Rough figures, taken from calculations and perturbed at random

monoclinic HfO2, nearest-neighbour pair of a single N interstitial and a single S atom replacing O; approximate HSE06 (remark: S_O–N_i(0) can rearrange into a lower defect; S_O–N_i can rearrange into a lower defect; N_i can rearrange into a lower defect; a level of S_O–N_i may be missing); binding energy (positive if they attract) (between neutral defects) 0.29 eV